Machine-learning estimates for materials that may not exist (not calculations):

crystal & symmetry & system & theory & remark & result \\
\hline
NaCu2NbTe4 & Ama2 & neutral Cu vacancy, Cu-rich & ML-r²SCAN+rVV10 & - & formation enthalpy 0.99 eV \\
crystalline MoTi on amorphous ZrO2 with 2 O/nm² between them & - & - & ML-r²SCAN & a learned potential made the glass; this method failed a lab check & effective work function 3.69 eV \\
LiAg₃Pt₂O₆ & C2/m & - & ML-r²SCAN & - & shear modulus 29.2 GPa \\
La₅IrPb₂ & Pbam & (111) facet & ML-r²SCAN & - & energy of hydrogen adsorption with the regularized-restored SCAN (r²SCAN) functional -1.00 eV \\